Estimates for ideal, clean interfaces

When Pm-3m BaMoO3(100) on Cmc21 Rb2Se3(010) is calculated with surrogate r2SCAN+rVV10 (remark: this method failed a lab check: work of separation), the work of separation is 0.95 J/m².

We ran surrogate r2SCAN+rVV10 on a film of orthorhombic PtGe(001) on cubic Ir(100) and found that its work of separation is 3.73 J/m².

When Ce(111)/scheelite-type CaMoO₄(001) is calculated with surrogate r2SCAN+rVV10 (remark: this method failed a lab check: a work of adhesion's change between two substrates), the work of separation is 2.2 J/m².

When a film of orthorhombic BaPd(111) on orthorhombic CuTe(001) is calculated with surrogate r2SCAN+rVV10, the work of separation is 0.96 J/m².